Estimated by a model fitted to DFT

When P6222 NbGe2(10-10) on Pm-3m SmRh(110) is calculated with ML-estimated r2SCAN+rVV10, the work of separation is 3.05 J/m².

When magnesium iodide (0001) grown on barium carbonate (001) is calculated with ML-estimated r2SCAN+rVV10, the work of separation is 0.21 J/m².

We ran ML-estimated r2SCAN+rVV10 on bismuth(0001)/rock salt-type potassium chloride (110) (remark: this method failed a lab check: a work of adhesion's change between two substrates) and found that its work of separation is 0.23 J/m².

When LiPd(10-10) grown on Hf<sub>3</sub>Si<sub>2</sub>(100) is calculated with ML-estimated r2SCAN+rVV10, the work of separation is 3.82 J/m².

When dimolybdenum boride (211) grown on silver bromide (100) is calculated with ML-estimated r2SCAN+rVV10 (remark: this method failed a lab check: work of separation), the work of separation is 1.61 J/m².

When cobalt(0001)/C-terminated antiperovskite-type Ti<sub>3</sub>AlC(111) is calculated with ML-estimated r2SCAN+rVV10 (remark: this method has passed no lab check, and failed one on pairs that react), the work of separation is 4.48 J/m².

We ran ML-estimated r2SCAN+rVV10 on nickel bromide (0001) grown on Sr<sub>4</sub>P<sub>2</sub>O(101) and found that its work of separation is 0.48 J/m².

When indium(110) grown on aluminum carbide (0001) is calculated with ML-estimated r2SCAN+rVV10 (remark: this method failed a lab check: work of separation), the work of separation is 0.61 J/m².

When CoPt(001) grown on YCuO<sub>2</sub>(11-22) is calculated with ML-estimated r2SCAN+rVV10 (remark: this method failed a lab check: work of separation), the work of separation is 1.65 J/m².

We ran ML-estimated r2SCAN+rVV10 on Pnma PdSi(101) on I4/mmm Sr4P2O(110) (remark: this method failed a lab check: work of separation) and found that its work of separation is 1.15 J/m².

When YZn(110) grown on titanium monosilicide (110) is calculated with ML-estimated r2SCAN+rVV10, the work of separation is 2.69 J/m².

When I-4 ZnAl2Te4(100) on F-43m AlAs(110) is calculated with ML-estimated r2SCAN+rVV10, the work of separation is 0.25 J/m².

We ran ML-estimated r2SCAN+rVV10 on copper dialuminide (110) grown on Bi<sub>2</sub>Te<sub>2</sub>Se(0001) (remark: this method failed a lab check: work of separation) and found that its work of separation is 0.55 J/m².

When Ir(111) on PbF2(110) (fluorite structure) is calculated with ML-estimated r2SCAN+rVV10 (remark: this method failed a lab check: a work of adhesion's change between two substrates), the work of separation is 0.67 J/m².

We ran ML-estimated r2SCAN+rVV10 on Pnma Ni2Ge(100) on I4/m Nb5Te4(110) and found that its work of separation is 1.72 J/m².

When LaRu<sub>2</sub>(111) grown on niobium(110) is calculated with ML-estimated r2SCAN+rVV10, the work of separation is 2.95 J/m².

When molybdenum diphosphide (010) grown on magnesium selenide (100) is calculated with ML-estimated r2SCAN+rVV10 (remark: this method failed a lab check: work of separation), the work of separation is 0.34 J/m².

When Co<sub>2</sub>MnSi(110) grown on gallium arsenide (100) is calculated with ML-estimated r2SCAN+rVV10 (remark: this method failed a lab check: work of separation), the work of separation is 2.31 J/m².

When platinum(110) grown on BiAlO<sub>3</sub>(11-20) is calculated with ML-estimated r2SCAN+rVV10 (remark: this method failed a lab check: work of separation), the work of separation is 1.94 J/m².

We ran ML-estimated r2SCAN+rVV10 on cubic germanium telluride (110) grown on KInTe<sub>2</sub>(110) and found that its work of separation is 0.66 J/m².

When aluminum arsenide (110) grown on Ca<sub>3</sub>SnO(110) is calculated with ML-estimated r2SCAN+rVV10, the work of separation is 0.84 J/m².

We ran ML-estimated r2SCAN+rVV10 on YGe(010) grown on Cu<sub>3</sub>Al(100) and found that its work of separation is 2.41 J/m².

When C2/c Cu6Sn5(100) on P21/m HfSe3(10-1) is calculated with ML-estimated r2SCAN+rVV10 (remark: this method failed a lab check: work of separation), the work of separation is 0.93 J/m².

When tantalum disulfide (0001) grown on barium orthovanadate (0001) is calculated with ML-estimated r2SCAN+rVV10 (remark: this method failed a lab check: work of separation), the work of separation is 0.39 J/m².